These calculated values have been blurred a little, so none is exact.

This section concerns Pb substituting for Ge at the interface between GaAs and the Ge(001) substrate (0.78×10¹⁴ per cm²), whose segregation energy from bulk Ge in approximate r2SCAN meta-GGA is -0.2 eV.
The approximate r2SCAN meta-GGA segregation energy from bulk Ge for Pb in place of Ge at the interface of GaAs on Ge(001) (0.78×10¹⁴ per cm²) is about -0.26 eV.
The table lists the approximate r2SCAN meta-GGA segregation energy from bulk Si for the Ge/Si(110) heterostructure with an interfacial Ge or Si atom replaced by Sn (0.8×10¹⁴ per cm²) as about 0.01 eV.
Going by approximate r2SCAN meta-GGA, the E_seg (relative to bulk In0.25Ga0.75N) for the In0.25Ga0.75N/GaN(0001) heterojunction with an interfacial Sb_N defect (2.85×10¹⁴ per cm²) should be -0.10 eV.
For N in place of Ge or Si at the interface of Si0.5Ge0.5 on Si(110) (1.19×10¹⁴ per cm²) (remark: another sort of site lies lower; the alloy is an ordered stand-in), we find the approximate r2SCAN meta-GGA segregation energy from bulk Si to be -0.09 eV.
Density functional theory with approximate r2SCAN meta-GGA puts the E_seg (relative to bulk Si0.5Ge0.5) for an interfacial Ga_Ge or Ga_Si defect in the Si0.5Ge0.5/Si(111) heterostructure (0.65×10¹⁴ per cm²) (remark: the alloy is an ordered stand-in) at 0.05 eV.
Entry for Sb in place of N at the interface of AlN on GaN(0001) (2.85×10¹⁴ per cm²): approximate r2SCAN meta-GGA E_seg (relative to bulk AlN) = about -2.07 eV.
Approximate r2SCAN meta-GGA | Ga- or In-site Si at the In0.5Ga0.5P-on-GaAs(001) interface (0.78×10¹⁴ per cm²) | E_seg (relative to bulk GaAs) | about -0.07 eV
Density functional theory with approximate HSE06 hybrid DFT puts the E_seg (relative to bulk In0.5Al0.5As) for Al- or In-site Be at the In0.5Al0.5As-on-InP(001) interface (1.43×10¹⁴ per cm²) at -0.02 eV.
For a system consisting of the In0.5Al0.5P/In0.5Ga0.5P(001) heterojunction with an interfacial Se_P defect (0.78×10¹⁴ per cm²), the approximate r2SCAN meta-GGA E_seg (relative to bulk In0.5Al0.5P) is -0.06 eV.
The entry for Mg in place of Ge or Si at the interface of Si0.75Ge0.25 on Si(001) (0.84×10¹⁴ per cm²) (remark: the alloy is an ordered stand-in) records the approximate r2SCAN meta-GGA E_seg (relative to bulk Si0.75Ge0.25) as 0.06 eV.
Approximate r2SCAN meta-GGA predicts the segregation energy from bulk Si for the Ge/Si(110) heterostructure with an interfacial Ge or Si atom replaced by Bi (0.8×10¹⁴ per cm²) to be 0.01 eV.
At the approximate HSE06 hybrid DFT level, the E_seg (relative to bulk AlAs) for Fe in place of Al or Ga at the interface of AlAs on GaAs(001) (1.56×10¹⁴ per cm²) is -0.05 eV.
Estimated segregation energy from bulk Si for F as an interstitial at the interface of GaP on Si(001) (1.69×10¹⁴ per cm²) (approximate HSE06 hybrid DFT): about -0.37 eV.
Here the segregation energy from bulk Si for an interstitial O atom at the Si0.5Ge0.5-on-Si(110) interface (1.19×10¹⁴ per cm²) (remark: the alloy is an ordered stand-in) is given by approximate HSE06 hybrid DFT as about -0.2 eV.
In the approximate r2SCAN meta-GGA description of B in place of Ge or Si at the interface of Si0.5Ge0.5 on Si(111) (0.65×10¹⁴ per cm²) (remark: the alloy is an ordered stand-in), the E_seg (relative to bulk Si0.5Ge0.5) is 0.0 eV.
If approximate HSE06 hybrid DFT is used for B substituting for Ge or Si at the Si/Si0.75Ge0.25(001) interface (1.66×10¹⁴ per cm²) (remark: the alloy is an ordered stand-in), the resulting E_seg (relative to bulk Si0.75Ge0.25) is about 0.0 eV.
Note on an interstitial Cl atom at the Si0.75Ge0.25-on-Si(001) interface (1.69×10¹⁴ per cm²) (remark: the alloy is an ordered stand-in): E_seg (relative to bulk Si0.75Ge0.25) with approximate HSE06 hybrid DFT is 0.0 eV.
